Surrogate-model predictions

orthorhombic YSi(001)/cubic YPt<sub>3</sub>(111)
functional: ML-r²SCAN+rVV10
work per unit area to separate the interface into two free surfaces: 2.94 J m⁻²

orthorhombic Ag<sub>2</sub>GeS<sub>3</sub>(100)/cubic ScPtSb(110)
functional: ML-r²SCAN+rVV10
work per unit area to separate the interface into two free surfaces: 1.15 J m⁻²